Machine-learning estimates, not calculations

1. InGaZnO4 (P2/m), first-neighbour pair formed by a vacancy on the Ga sublattice and an extra Fe atom between lattice sites, an ordered alloy: estimated HSE06 (remark: shallow levels aren't counted) transition level above valence band (+1/0) 1.65 eV
2. ZnSe (F-43m), +4 state of mobile interstitial Zr, zinc-blende: ML-predicted r2SCAN migration energy 1.76 eV
3. 4H-SiC, 1NN complex of Mg occupying one Si site with a single B atom replacing Si: estimated HSE06 (remark: shallow levels aren't counted) +1/0 level below the conduction band minimum 3.01 eV
4. wurtzite AlN, nearest-neighbour configuration of a single Zr atom replacing Al and P occupying one Al site: ML-HSE06 binding energy (attraction positive) for P_Al(0) + Zr_Al(+1) → P_Al–Zr_Al(+1) 0.91 eV
5. sinoite (Si2N2O), vacancy left by a missing Si atom immediately neighbouring substitutional Ca on the Si site: ML-HSE06 neutral binding energy 3.5 eV
6. monoclinic ZrO2, complex of a niobium atom occupying a zirconium site and sulfur in place of one oxygen atom: ML-predicted HSE06 binding energy (positive if they attract) (Nb_Zr(-1) + S_O(-1) → Nb_Zr–S_O(-2)) 0.45 eV
7. wurtzite ZnO, interstitial N next to interstitial Zn: ML-predicted HSE06 binding energy for N_i(0) + Zn_i(+2) → N_i–Zn_i(+2) 0.67 eV
8. α-quartz SiO2, empty Si lattice site adjacent to Fe at a site normally held by Si: ML-estimated HSE06 (remark: shallow levels aren't counted) -2/-3 charge-state transition energy above the VBM 5.88 eV
9. monoclinic HfO2 (P21/c), N on O's site next to Re on Hf's site: ML-HSE06 complex binding energy for total charge +2 1.87 eV
10. θ-Al2O3, 1NN complex of a single Al vacancy with a single S atom replacing O: surrogate HSE06 (remark: shallow levels aren't counted) transition level above valence band (+1/0) 1.89 eV
11. HfZrO4 (Pc), Li at a site normally held by Zr and Si at a site normally held by Zr on neighbouring sites, an ordered alloy: estimated HSE06 binding energy (positive if they attract) (Li_Zr(-3) + Si_Zr(0) → Li_Zr–Si_Zr(-3)) 0.78 eV
12. zircon-type HfSiO4, N atom occupying an O site beside Mo replacing a Hf atom: ML-predicted HSE06 (remark: shallow levels aren't counted) E(+3/+2) − E_VBM 0.66 eV